A fitted model's guesses for materials that may not exist (not calculations)

MnAl (manganese aluminum) (Cmcm) was studied in ML-r²SCAN, where its phonon-limited resistivity at 300 K equals 21.5 μΩ cm.
tantalum phosphide (001) [I41md] on aluminum fluoride (01-12) [R-3c] was studied in ML-r2SCAN+rVV10 with HSE06 band edges (remark: this method failed a lab check), where its electron barrier equals 3.37 eV.
Within ML-r²SCAN, Sr2Y4Ga3Sb (P-4m2) is found to have a plasma frequency of 2.02 eV.
Within ML-r2SCAN+rVV10, the interface between AgMg(110) and molybdenum disilicide-type tungsten disilicide (001) (remark: this method failed a lab check) is found to have a work of separation of 2.27 J/m².
Within ML-r2SCAN+rVV10 with HSE06 band edges, 1L molybdenum diselenide in contact with titanium ditelluride (remark: this method failed a lab check) is found to have an electron barrier of 1.15 eV.
Within ML-r2SCAN+rVV10, amorphous B60Si20Y15Mg5 oxide (remark: a learned potential made the glass) is found to have a Young's modulus of 58 GPa.
Within ML-r2SCAN+rVV10, LiSmZr4Se2S8 (P1) (remark: 4f levels left out) is found to have an estimated band gap of 1.20 eV.
Within ML-r²SCAN, Co3Sn4 (C2/m) (remark: without LO-TO splitting) is found to have a top optical phonon of 254 cm-1.
The v(Al) defect in CuAl4As3TeSe (Imm2) (at the chemical potential limit most favorable to the defect) was studied in ML-r2SCAN+rVV10 with HSE06 band edges (remark: further charges may be stable), where its formation energy with Fermi level in mid gap equals 2.06 eV.
Lu2Ti3V6Te6O36 (P1) was studied in ML-r²SCAN, where its estimated band gap equals 2.59 eV.
chromium aluminum carbide (0001) [P63/mmc] on beryllium sulfide (100) [F-43m], fit 2 was studied in ML-r2SCAN+rVV10 with HSE06 band edges (remark: this method failed a lab check), where its electron barrier equals 1.63 eV.
In3Ga4Ge2 (P-62m) was studied in ML-r²SCAN, where its bulk modulus equals 53 GPa.
The (11-2) surface of Al6PbO10 (Cc) (from the bulk band edges) was studied in ML-r²SCAN, where its ionization energy equals 7.22 eV.
P4mm PbTiO3(210) on Fm-3m LiI(110) was studied in ML-r2SCAN+rVV10 with HSE06 band edges, where its valence offset (film less substrate) equals -0.62 eV.
a 4H-SiC channel with a GeO1.71N0.19 dielectric was studied in ML-r2SCAN with hybrid band edges (remark: a learned potential made the glass; this method failed a lab check), where its electron barrier equals -0.15 eV.
a HfSn2O4(0001) slab (R-3m) was studied in ML-r2SCAN+rVV10, where its ionization energy equals 5.09 eV.
Within ML-r²SCAN, CaLa3Zn2 (Pmc21) is found to have a phonon-limited resistivity at 300 K of 191 μΩ cm.
the interface between antimony(0001) and B-type pentoxide-type tantalum pentoxide (100) was studied in ML-r2SCAN+rVV10 with HSE06 band edges, where its electron barrier equals 0.59 eV.
Within ML-r2SCAN+rVV10, the neutral v(Ba) defect in Ba5Al4Te4S7 (Imm2) (Ba-rich limit) is found to have a defect formation energy of 6.78 eV.
Within ML-r2SCAN+rVV10, YBiTe3 (R-3m) is found to have a mean lattice thermal conductivity with one isotope of each element at 300 K by the Boltzmann equation in r2SCAN of 2.27 W/(m K).
Within ML-r²SCAN, KSrAu4 (P6/mmm) is found to have a bulk modulus of 42.7 GPa.
Within ML-LDA, Ti15NbGe16 (I-42d) is found to have an estimated band gap of 0.00 eV.
Within ML-r²SCAN, ZrTaN3 (R3c) is found to have an electronic permittivity of 10.6.
Within ML-r²SCAN, a Ta2Ti5SbRu9(0001) slab (P-3m1) is found to have an adsorption energy of O by r2SCAN of -1.47 eV.